Properties predicted by machine learning for possibly hypothetical materials:

ML-r²SCAN run on La4NiCu3 (Pmm2) finished: shear modulus = 10.8 GPa
ML-r²SCAN run on VCu₃Ni₂Ge₁₂Rh₆ (P4mm) finished: formation energy = -0.28 eV/atom